Predictions of a model fitted to DFT for real and hypothetical materials (not simulated directly):

When an Ir(111) coating on Na2O(111) (antifluorite structure) is calculated with ML-r2SCAN+rVV10 with HSE06 band edges, the n-type Schottky barrier height is 2.64 eV. When CrRu3Si4 (R3) is calculated with ML-r²SCAN, the shear modulus μ is 111 GPa. We ran ML-r2SCAN+rVV10 on the Fe(110)/ZrS3 monolayer junction and found that its energy per unit area to separate the interface into unrelaxed slabs is 3.64 J/m². When Fe on ZnO(0001) is calculated with ML-r2SCAN with HSE06 band edges (remark: this method failed a lab check), the n-type Schottky barrier height is 0.11 eV. When KAcTe2 (R-3m) is calculated with ML-HSE06, on the structure from r2SCAN+rVV10, the optical dielectric constant ε_∞ calculated with HSE06 is 5.22. We ran ML-r²SCAN on SrAu11Ga (P-6) and found that its shear modulus μ is 16.9 GPa. When Y3VO7 (C2) is calculated with ML-r²SCAN, the optical dielectric constant calculated with r2SCAN is 4.32. When the ZnxCd1−xSe (x = 0.1875)/CdSe1−xTex (x = 0.3125) heterojunction on a (001) In0.875Ga0.125As substrate is calculated with ML-HSE06 with spin–orbit coupling (remark: this method failed a lab check), the conduction band offset of the second layer with respect to the first layer is 0.05 eV. When a film of ZrMo2O8(001) [C2/c] on Li2S(110) [Fm-3m], fit 2 is calculated with ML-r2SCAN+rVV10 (remark: this method failed a lab check), the work of separation per unit area is 0.75 J/m². When LaAl0.75Lu0.25O3/KNbO3 on PrScO3(001) is calculated with an ML model of a dielectric-dependent hybrid with spin–orbit coupling (remark: this method failed a lab check), the valence band offset of the first layer with respect to the second layer is 0.05 eV. When the KO(110) [Cmce]/SnSe2(0001) [P-3m1] heterojunction is calculated with ML-r2SCAN+rVV10 with HSE06 band edges, the valence band offset of the film with respect to the substrate is 0.13 eV. We ran ML-r²SCAN on YPd3 on c-BN(110) and found that its interface energy E_int is 3.38 J/m². When a film of SrGeO3(100) [C2/c] on Cu2CdSiSe4(010) [Pmn21] is calculated with ML-r2SCAN+rVV10 (remark: this method failed a lab check), the work of separation per unit area is 0.52 J/m². When Mn2CoSiMo3P2 (P3m1) is calculated with ML-GW (G0W0 from HSE06), the predicted band gap is 0.08 eV. When the Ni(Cu) defect in copper(II) tungstate (CuWO4) (P2/c) is calculated with ML-HSE (remark: further charges may be stable), the transition level ε(+1/0) measured from the VBM is 1.23 eV. When Bi3Se4(0 0 1) (C2/m) is calculated with ML-r2SCAN+D4, the surface energy per unit area is 0.16 J/m². When Cu on Ga's site in BaSr2Ga2As4 (P1) is calculated with ML-HSE (remark: further charges may be stable), the transition level ε(+1/0) measured from the VBM is 0.01 eV. We ran ML-r²SCAN on Hf3TaNi18B2 (Amm2) and found that its E_f is -0.38 eV per atom. We ran an ML model of the study of a defect (r2SCAN, against HSE06's band edges) on the Mn(Sc) defect in scandium(III) selenide (Sc2Se3) (Fddd) (remark: further charges may be stable) and found that its ΔH_f of the defect at E_F = E_VBM + E_g/2 in its most favorable growth limit is 0.21 eV. We ran ML-r²SCAN on Na7Ge14B7CO44 (C2/c) and found that its predicted band gap is 3.96 eV. We ran ML-r²SCAN on an amorphous SiO2/HfO2 stack with an oxide layer whose cations are 75% sodium and 25% tellurium (remark: a learned potential made the glass; this method failed a lab check; the HfO2 is largely crystalline) and found that its shift in threshold voltage is -1.372 V. When Sr0.5Ca0.5SnO3/Ba0.5Sr0.5TiO3 on KTaO3(001) is calculated with an ML model of a dielectric-dependent hybrid with spin–orbit coupling (remark: this method failed a lab check), the valence band offset of the first layer with respect to the second layer is -1.06 eV. When N vacancy in ZnTa2N4 (Ima2) is calculated with ML-r2SCAN with HSE06 band edges (remark: further charges may be stable), the transition level ε(+1/0) measured from the VBM is 2.03 eV. When SrCaTe2Pb5Se5 (I4/m) is calculated with ML-r2SCAN+rVV10, the predicted band gap is 1.35 eV. When DyCrO4 (I4122) is calculated with ML-r2SCAN+U, the m_h* is 5.5 m₀. We ran ML-r2SCAN+rVV10 on amorphous N64B36 at 2.775 g/cm³ (remark: a learned potential made the glass) and found that its formation energy per atom is -0.85 eV per atom. We ran ML-r2SCAN+U on Ba2HfWO6 (I4/mmm) and found that its electron effective mass is 0.70 m₀. When the (100) surface of CsTa3O8 (Immm) is calculated with ML-r²SCAN, the valence band maximum below the vacuum level is 6.07 eV. When Tl vacancy migration in TlTaS3 (Pnma) (ion charge: 1, path: the easiest) is calculated with ML-r2SCAN on a learned potential's paths, the migration energy barrier is 0.66 eV. When Ru3Cu7 (Im-3m) is calculated with ML-r²SCAN, the plasma energy is 4.26 eV. We ran ML-r²SCAN on the bismuth–carbon anti-site defect pair in bismuth(III) carbonate (Bi2(CO3)3) (I213) (charge: 0) and found that its formation energy of a pair of neighbouring anti-site defects is 2.95 eV. When Ba3BiBr3 (Pm-3m) is calculated with ML-r2SCAN+rVV10, the E_f is -2.01 eV per atom.